Task: estimate the ML-r2SCAN+rVV10 with HSE06 band edges result for monolayer GeS on Sn(100) (remark: this method failed a lab check).
Answer: electron barrier 1.02 eV

Task: estimate the ML-r2SCAN+rVV10 with HSE06 band edges result for monolayer MoSe2 on In(101) (remark: this method failed a lab check).
Answer: electron barrier 0.41 eV

Task: estimate the ML-r2SCAN+rVV10 with HSE06 band edges result for 1L ZrS2 on a TiS2 electrode (remark: this method failed a lab check).
Answer: electron barrier 0.86 eV

Q: What does ML-r2SCAN+rVV10 with HSE06 band edges give for 1L ZrS2 on a Hf (0001) electrode (remark: this method failed a lab check)?
A: The electron barrier is 0.61 eV.